Surrogate-model predictions

- Ag(110) [Fm-3m] deposited on RbN3(100) [I4/mcm]: ML-estimated r²SCAN+rVV10 (remark: this method failed a lab check: work of separation) ideal work of separation 0.49 J/m2
- W(110) [Im-3m] deposited on Rh(100) [Fm-3m]: ML-estimated r²SCAN+rVV10 ideal work of separation 6.59 J/m2
- RbTbS2(10-14) [R-3m] deposited on SnTe(110) [Fm-3m]: ML-estimated r²SCAN+rVV10 ideal work of separation 0.41 J/m2
- Ta6S(001) [C2/c] deposited on CuPN2(110) [I-42d]: ML-estimated r²SCAN+rVV10 (remark: this method failed a lab check: work of separation) ideal work of separation 4.32 J/m2
- ScSi(010) [Cmcm] deposited on HgIn(01-12) [R-3m]: ML-estimated r²SCAN+rVV10 ideal work of separation 1.6 J/m2
- TiW(111) [Fd-3m] [bcc (111)] deposited on CaGeN2(001) [I-42d]: ML-estimated r²SCAN+rVV10 (remark: this method failed a lab check: work of separation) ideal work of separation 4.22 J/m2
- ZrGe2(021) [Cmcm] deposited on HfRu(110) [Pm-3m]: ML-estimated r²SCAN+rVV10 ideal work of separation 3.13 J/m2
- FePt(001) [P4/mmm] deposited on SrSb2O6(11-20) [P-31m]: ML-estimated r²SCAN+rVV10 (remark: this method failed a lab check: work of separation) ideal work of separation 2.97 J/m2
- ZrTe(11-20) [P-6m2] deposited on Zr2Si(001) [I4/mcm]: ML-estimated r²SCAN+rVV10 ideal work of separation 2.24 J/m2
- Fe2O3(01-12) [R-3c] deposited on CdP2(100) [Pna21]: ML-estimated r²SCAN+rVV10 ideal work of separation 0.94 J/m2
- GeO2(101) (rutile structure)–Ni(001) interface: ML-estimated r²SCAN+rVV10 (remark: this method failed a lab check: a work of adhesion's change between two substrates) ideal work of separation 2.23 J/m2
- AgI(110) [F-43m] deposited on GeSe(001) [Pnma]: ML-estimated r²SCAN+rVV10 ideal work of separation 0.24 J/m2